Estimates, from a fitted model

Columns: ML-estimated volume per atom [Å³]; ML-estimated volume modulus [gigapascals]
EuGeRh, 20.4 87
K2MoH6Si2TeO13, 12.53 28.4
K2Ba2Se3O12, 16.37 37.5
Ca3AsP, 26.6 47.0
PtH6Cl2O3, 11.97 19.1
K8Si6SeBr2O2, 28.3 23.6
Mg2NiO2Ca2Mo2, 16.64 94
Ba5CoH4O8, 14.99 56
Ir2CO6 [P42/mnm, tetragonal], 10.53 212
Sr3Se4InF, 25.8 46.3
CsHf2GaP4O16, 14.52 64
SmFe6Sn6, 17.41 107
Na4ZnHf6O6N6, 12.88 139
BaH5C3SeO6 [P21/m, monoclinic], 11.54 24.2
Rb9Mg6C8O24F5, 14.00 49.8
Y1.97Sr0.03CuS4, 21.7 75
Sr3Pt14, 18.52 170
ZnH4S2O9, 9.97 41.6
Dy7B2I12N [P-1], 32.8 25.3
Na4V6CuH8O22, 11.10 47.3
ordered Rb0.5Li3.5CoO3, 11.36 64
SrIr2O5, 13.13 145
KGdV2H2Se8, 24.5 20.3
Tl3Ru2Cl9 [P63/mmc, hexagonal], 25.8 18.9
Br4K2Ni7O14S4, 15.76 38.0
Ca2CeTa2N6, 13.94 144
H8SeC4O2F4, 10.26 11.3
Rb4P3Te16 [C2/c], 37.3 13.1
NdGa2Sb2, 25.9 63
AgZn(SO4)2, 12.39 57
Na4H30Te2O23, 8.94 27.0
Rb2NaPO4, 16.19 41.5